Estimates, from a fitted model

ML-estimated linear coefficient of thermal expansion [10⁻⁶/K]:
Au0.48Se0.52, 16
Ni2Si2Re2C, 8
Si0.2Pb0.8, 18
Li3As5O14 (Pbam), 10
YbAsS3, 13
Pb0.92Cd0.08Te, 21
K3Ca2GaC2O9, 19
Li2Pb0.3Ca2.7Se4O12, 20
Sr2SeO4, 18
Dy2Te3O12, 7.6
RbTa0.7Nb0.3O3, 9
CuSe2C2H4N2O2, 20
Na0.94Ti0.87Ni0.13O2, 13
Al2SeO6, 7.1
CsFe2SiO5, 9
ZnFe4NiS8, 12
Ti0.94Zr0.06As, 11
NbFeTePd2O8, 7.8
Ti3C, 7.8
Sc4Rh7Sb6, 12
Y0.65La0.35, 9
Mo0.8S1.2H0.94, 14
Al0.88Sc0.12P, 3.8
ZrTa4S5, 9
Mg5AsN5, 10
Cd3N2, 14
Na0.98Fe0.44Co0.56O2, 10
Mg0.99Fe0.01SO4, 13
Li8PbS6, 24
cubic Co0.75Ca0.25O (Fm-3m), 13
Sr3Hf9Ti3Mo2O31, 5.9
RbHg2Cl5, 35